{"formula": "ScTiN2", "sg": "P4/nmm", "xc": "ML-r2SCAN+rVV10", "remark": "without LO-TO splitting", "highest Γ-point phonon frequency [cm-1]": 645}
{"formula": "Th3Au", "sg": "Pm-3n", "xc": "ML-PBEsol+SOC", "room-temperature resistivity [μΩ-cm]": 60}
{"formula": "Cd(0001)/ML InSe junction", "xc": "ML-r2SCAN+rVV10", "work per unit area to rigidly separate the interface [J/m2]": 0.37}
{"formula": "Sr24Zn7MnO32", "sg": "Cm", "xc": "ML-r²SCAN", "K_0 [GPa]": 92}
{"formula": "crystalline TiNbC2–amorphous HfSiO4 interface, with 2 O/nm² at the interface", "xc": "ML-r²SCAN", "remark": "a learned potential made the glass", "unrelaxed W_ad [J/m2]": 1.95}
{"formula": "Al0.38Ta0.37Hf0.25O1.995 glass", "xc": "ML-r²SCAN", "remark": "a learned potential made the glass", "low-frequency dielectric constant": 14.5}
{"formula": "Pr5Hg3 intermetallic", "sg": "Im-3m", "xc": "ML-r²SCAN", "plasma frequency [eV]": 2.43}
{"formula": "Pd(111)/Ti-ended orthorhombic perovskite-type CaTiO3(010) stack", "xc": "ML-r2SCAN+rVV10 with HSE06 band edges", "φ_Bn [eV]": 1.00}
{"formula": "TiPdGe on BP(110)", "xc": "ML-r2SCAN with HSE06 band edges", "remark": "this method failed a lab check", "φ_Bn [eV]": 1.18}
{"formula": "anti-Th3P4-type Gd4Bi3", "xc": "ML-r²SCAN", "room-temperature resistivity [μΩ-cm]": 137}
{"formula": "amorphous Sn49Ga23In22Zn6 oxide", "xc": "ML-r²SCAN", "remark": "a learned potential made the glass", "low-frequency dielectric constant": 14.4}
{"formula": "Si0.68Mg0.23Ta0.09O1.815 glass", "xc": "ML-r²SCAN", "remark": "a learned potential made the glass", "per-atom formation energy [eV/atom]": -2.91}
{"formula": "amorphous Co52Fe27B21", "xc": "ML-r²SCAN", "remark": "a learned potential made the glass", "energy of formation ΔE_f [eV/atom]": 0.01}
{"formula": "CSNO4F5", "sg": "Amm2", "xc": "ML-r²SCAN", "electronic contribution to the dielectric constant from r2SCAN": 2.05}
{"formula": "Se", "sg": "P63/mmc", "case": "dilute Sb impurity", "xc": "ML-r2SCAN+rVV10", "E_sol relative to the pure solute element [eV]": -0.32}
{"formula": "Pd4Ag7Au intermetallic", "sg": "P1", "case": "(100) surface plane", "xc": "ML-r2SCAN+rVV10", "work function φ [eV]": 4.71}
{"formula": "yttrium hydride YH2", "sg": "Fm-3m", "case": "(111) surface plane", "xc": "ML-r²SCAN", "work function φ [eV]": 2.70}
{"formula": "ScGeNbO6", "sg": "C2/c", "case": "(010) surface", "xc": "ML-r²SCAN", "E_surf [J/m2]": 1.10}
{"formula": "HfYGeOxNy glass (Hf:Y:Ge = 63:26:11, O:N = 87:13)", "xc": "ML-r2SCAN+rVV10", "remark": "a learned potential made the glass", "energy of formation ΔE_f [eV/atom]": -3.30}
{"formula": "amorphous As21Ga24Ge20Se35", "xc": "an ML model of a learned potential", "density [g/cc]": 4.73}
{"formula": "lithium tantalum sulfide LiTaS3", "sg": "Pnma", "xc": "ML-r²SCAN", "high-frequency relative permittivity": 8.9}
{"formula": "Ru(10-10)/ML phosphorene junction", "xc": "ML-r2SCAN+rVV10", "work per unit area to rigidly separate the interface [J/m2]": 5.21}
{"formula": "MgTe2O5", "sg": "Pbcn", "case": "Mg monovacancy (V_Mg), under the most favorable growth conditions for the defect", "xc": "ML-r2SCAN with HSE06 band edges", "remark": "further charges may be stable", "ΔH_f (E_F = E_VBM + E_g/2) [eV]": 0.55}
{"formula": "rock-salt KF(100) on a rhombohedral SnSb2Te4(0001) substrate, coincidence cell 2", "xc": "ML-r2SCAN+rVV10", "remark": "this method failed a lab check", "work of separation per unit area [J/m2]": 0.19}
{"formula": "CaTa2O6", "sg": "P42/mnm", "case": "Ca migration by the interstitial mechanism, charge: 2, path: the easiest", "xc": "ML-HSE06 on a learned potential's paths", "diffusion energy barrier [eV]": 1.12}
{"formula": "Ba0.5Ca0.5Sn0.5Ti0.5O3/SrZrO3 heterojunction, pseudomorphic on NdScO3(001)", "xc": "an ML model of a dielectric-dependent hybrid+SOC", "remark": "this method failed a lab check", "CBO (second layer relative to the first layer) [eV]": 0.85}
{"formula": "Cd2SnSiAs4", "sg": "I-4", "case": "Sb on Sn's site", "xc": "an ML model of the study of a defect (r2SCAN+rVV10, against HSE06's band edges)", "remark": "further charges may be stable", "formation energy of the defect with the Fermi level at mid-gap, under growth conditions that favour it [eV]": 0.50}
{"formula": "ReB2 deposited on InAlP2(001)", "xc": "ML-r²SCAN", "interfacial energy [J/m2]": 2.49}
{"formula": "Lu2CCl2 homobilayer", "xc": "ML-r2SCAN+rVV10", "remark": "this method failed a lab check", "separation energy per unit area [J/m2]": 0.236}
{"formula": "BaV3Ga10TeO24", "sg": "Pmn21", "case": "temp. 300 K", "xc": "ML-r2SCAN+U", "κ_lat without phonon-isotope scattering [W/mK]": 2.21}
{"formula": "barium yttrium oxide Ba2Y2O5", "sg": "C2/m", "case": "N-on-O substitution (N_O)", "xc": "ML-HSE06", "remark": "further charges may be stable", "trap level E_t − E_v (1+/0) [eV]": 1.13}
{"formula": "GdHfSi7Au", "sg": "P6/mmm", "xc": "ML-r²SCAN", "K_0 [GPa]": 109}